# ML estimates (not first-principles results)

GaN(000-1)/CuAl2 interface by ML-r2SCAN with HSE06 band edges (remark: this method failed a lab check) -> electron barrier height 0.45 eV
Ba1 Be2 S3 in Cmcm by ML-r2SCAN, without spin-orbit coupling, averaged at 300 K, over all directions -> direction-averaged hole mass 0.83 m0
Ba2AlW4Cu3 in P-4m2 by ML-DFT (r2SCAN) -> ωp 3.07 eV
AlGaSb2(001)/VP interface by ML-DFT (r2SCAN) -> specific interfacial energy 1.42 J/m^2